Estimated by a model fitted to DFT

* zinc-blende GaAs, vacant Ga site paired with the Na interstitial at nearest-neighbour distance: ML-predicted HSE06 Fermi-level-dependent binding energy at mid-gap 1.53 eV
* diamond, one S atom in place of a host C atom paired with the Cl_i defect at nearest-neighbour distance: ML-predicted HSE06 defect-pair binding energy for S_C(+1) + Cl_i(+1) → S_C–Cl_i(+2) -0.05 eV
* wurtzite GaN in P63mc, B_Ga substitution paired with a Hf_Ga substitution: surrogate HSE06 binding energy (positive if they attract) (Fermi level at mid-gap) 0.16 eV
* monoclinic HfO2, substitutional calcium on the hafnium sublattice next to substitutional lithium on the hafnium sublattice: surrogate HSE06 binding energy for Ca_Hf(-2) + Li_Hf(-1) → Ca_Hf–Li_Hf(-3) 0.52 eV